Crystal; Symmetry; Method; Predicted bandgap energy [eV]
Ba2CaV2O8; Cmm2; ML-HSE06; 5.35
Na15CaIn4O9F11; Pm; ML-GW (G₀W₀@HSE06); 4.13
InFe3O3N2; P63/mmc; ML-HSE06; 2.07
C6H6F4N2O3; P21; ML-HSE06; 5.53
LiRh(CO3)2; R-3; ML-G0W0 with spin-orbit coupling; 4.30
Ti2MoIr; P4/mmm; ML-HSE06; 0.00
C19H15BrN2O; P-1; ML-HSE06; 3.38
YAcSc2O6; Fm-3m; ML-HSE06; 5.45
C10H21Br2N3; P21; ML-HSE06; 5.56
Be2O(VO3)2; Pa-3; ML-HSE06; 4.31
Y2Al5O9(OH); P-1; ML-HSE06; 6.05
Mg2Cu4SnGeTe4Se4; Fmm2; ML-HSE06; 0.66
PtBi2Se5; R-3m; ML-HSEsol; 0.12
LaMnRuC2; I-4m2; ML-HSE06; 0.00
GdSc3Ta4Nb7O32; P21/c; ML-HSE06; 0.62
Ra2LaSbO6; C2/m; ML-HSE06; 5.46
Ag2AlAsS4; P1; ML-HSE06; 2.28
MgMoF6; C2/m; ML-HSE06; 2.24
Ca2Hg2Ge3Bi4As2; Amm2; ML-HSE06; 0.00
ordered GaSb0.125As0.875; Pca21; ML-HSE06; 1.05
HgCoO2; R-3; ML-DD-RSH-CAM with spin-orbit coupling; 2.42
Mo(OH)Cl; P63mc; ML-HSE06; 2.70
Rh6Au2Al; Amm2; ML-HSE06; 0.00
VTe3O8; C2/c; ML-HSE06; 3.41